amorphous Fe71P17Co12 by ML-r2SCAN meta-GGA (remark: a learned potential made the glass; the modulus is about 15% above a fully relaxed glass's) → Young's modulus (Y) 150 GPa
amorphous La-Al-Zr-O (cation ratio La:Al:Zr = 51:43:6) by ML-r2SCAN+rVV10 (remark: a learned potential made the glass) → Young's modulus (Y) 94 GPa
amorphous Zr-Bi-O (cation ratio Zr:Bi = 54:46) by ML-r2SCAN+rVV10 (remark: a learned potential made the glass) → Young's modulus (Y) 81 GPa
amorphous Ge71B19Al10 oxynitride with 16% N by ML-r2SCAN+rVV10 (remark: a learned potential made the glass) → Young's modulus (Y) 61 GPa
amorphous Si52Zr27Hf21 oxide by ML-r2SCAN+rVV10 (remark: a learned potential made the glass) → Young's modulus (Y) 87 GPa
amorphous W59Cr41 by ML-r2SCAN meta-GGA (remark: a learned potential made the glass; the modulus is about 15% above a fully relaxed glass's) → Young's modulus (Y) 193 GPa
amorphous Ge/Al/Zn-doped SiO2 (8 cation % Ge, 8 cation % Al and 8 cation % Zn) by ML-r2SCAN+rVV10 (remark: a learned potential made the glass) → Young's modulus (Y) 65 GPa
amorphous Hf18.1Ba11Si7.5Zr2.8O46N14.5 by ML-r2SCAN+rVV10 (remark: a learned potential made the glass) → Young's modulus (Y) 88 GPa
amorphous C40Si37B23 at 2.708 g/cm³ by ML-r2SCAN+rVV10 (remark: a learned potential made the glass) → Young's modulus (Y) 282 GPa
amorphous Sb31S24Te17Ge28 by ML-r2SCAN+rVV10 (remark: a learned potential made the glass) → Young's modulus (Y) 28.8 GPa
amorphous Hf-Sr-O (cation ratio Hf:Sr = 56:44) by ML-r2SCAN+rVV10 (remark: a learned potential made the glass) → Young's modulus (Y) 90 GPa
amorphous Ga54Ti46 oxide by ML-r2SCAN+rVV10 (remark: a learned potential made the glass) → Young's modulus (Y) 113 GPa